A neutral oxygen vacancy (V_{O}) in Li₃Ta₄AgO₁₂ (P1) (oxygen chemical potential at its upper limit) was studied in ML-r2SCAN, where its formation enthalpy equals 5.28 eV.
A neutral N vacancy in NbMoCN (Pmm2) (N-rich) was studied in ML-r2SCAN, where its formation enthalpy equals 3.53 eV.
A neutral B vacancy in ZnGe(BO3)2 (R-3) (B-rich) was studied in ML-r2SCAN, where its formation enthalpy equals 10.02 eV.
Within ML-r2SCAN+rVV10, a neutral bismuth vacancy (V_{Bi}) in BiP (R3m) (bismuth chemical potential at its upper limit) is found to have a formation enthalpy of 1.95 eV.
Within ML-r2SCAN, a neutral zinc vacancy (V_{Zn}) in Li₂Zn₆GeTe₄Se₅ (Pmn2₁) (zinc chemical potential at its upper limit) is found to have a formation enthalpy of 2.44 eV.
A neutral Ra vacancy in Ra5(BO3)3Cl (Pnma) (Ra-rich) was studied in ML-r2SCAN, where its formation enthalpy equals 8.07 eV.
A neutral magnesium vacancy (V_{Mg}) in MgHf(BO₃)₂ (R3̄) (magnesium chemical potential at its upper limit) was studied in ML-r2SCAN, where its formation enthalpy equals 11.05 eV.
A neutral nitrogen vacancy (V_{N}) in BaCaHf₈N₄O₄ (I4/m) (nitrogen chemical potential at its upper limit) was studied in ML-r2SCAN, where its formation enthalpy equals 3.98 eV.
A neutral scandium vacancy (V_{Sc}) in ScAl₂BO₆ (Pnma) (scandium chemical potential at its upper limit) was studied in ML-r2SCAN, where its formation enthalpy equals 14.99 eV.
A neutral fluorine vacancy (V_{F}) in SrNa₂F₈ (I422) (fluorine chemical potential at its upper limit) was studied in ML-r2SCAN, where its formation enthalpy equals 0.83 eV.
Within ML-r2SCAN, a neutral nitrogen vacancy (V_{N}) in La₅Ce₁₃Y₈N₂₆ (R3m) (nitrogen chemical potential at its upper limit) is found to have a formation enthalpy of 3.01 eV.
Within ML-r2SCAN, a neutral gallium vacancy (V_{Ga}) in Ti₂Be₃Ga₃B₃O₁₆ (P3̄c1) (gallium chemical potential at its upper limit) is found to have a formation enthalpy of 9.72 eV.
Within ML-r2SCAN, a neutral carbon vacancy (V_{C}) in MnInC₅ (P2) (carbon chemical potential at its upper limit) is found to have a formation enthalpy of 1.15 eV.
A neutral Au vacancy in AuAlSi2 (Cc) (Au-rich) was studied in ML-r2SCAN, where its formation enthalpy equals 1.68 eV.
A neutral sodium vacancy (V_{Na}) in triclinic NaCuF₃ (sodium chemical potential at its upper limit) was studied in ML-r2SCAN, where its formation enthalpy equals 4.62 eV.
Within ML-r2SCAN, a neutral aluminum vacancy (V_{Al}) in Zr₆AlP₂ (P6̄2m) (aluminum chemical potential at its upper limit) is found to have a formation enthalpy of 2.93 eV.